Properties predicted by machine learning:

When Cd2(BO3)Cl (space group R-3c, No. 167) is calculated with ML-r2SCAN, the heat of formation is -1.8 eV per atom. We ran ML-r2SCAN on the KV4Sb8(10-14) surface (space group R3m, No. 160) and found that its E_ads(H) from r2SCAN is -0.1 eV. We ran ML-r2SCAN+rVV10 on K2SmP2S7 (space group C2) and found that its electron effective mass is 1.2 m_0. When Cr2(MoO4)3 (space group R-3, No. 148) is calculated with ML-r2SCAN+U (remark: without LO-TO splitting), the highest-frequency Γ mode without LO–TO splitting is 1005 cm^-1. When Cd4Si3Te10Se3 (space group Cm, No. 8) is calculated with ML-r2SCAN+rVV10, the predicted band gap is 1.0 eV. We ran ML-r2SCAN+rVV10 on TiAl(101) on Mo2C(111) (ζ-Fe2N structure) (remark: this method failed a lab check) and found that its work of separation W_sep is 3.8 J/m2. We ran ML-r2SCAN on the EuSbO4(102) surface (space group I41/amd, No. 141) (from the bulk band edges) and found that its ionization potential (IP) is 6.9 eV. We ran ML-r2SCAN on La2Zr3Mn5Ni3Pt2 (space group Imma, No. 74) and found that its modulus of elasticity in shear is 50 GPa. When a N atom occupying an O lattice site (NO) in Sr3Ca2H5Br5O5 (space group P-43m, No. 215) is calculated with ML-r2SCAN with HSE06 band edges (remark: further charges may be stable), the (0/−1) level relative to the valence band maximum is 2.8 eV. We ran ML-r2SCAN on H28C29O11 (space group P-1) and found that its ion-clamped dielectric constant is 2.8. When a-HfSiO4 covered by crystalline Al3HfN4 is calculated with ML-r2SCAN (remark: a learned potential made the glass), the unrelaxed work of adhesion is 2.2 J/m2. When AlGaAs2(110) covered by LaRh2 is calculated with ML-r2SCAN with HSE06 band edges (remark: this method failed a lab check), the Schottky barrier height for electrons is 0.8 eV.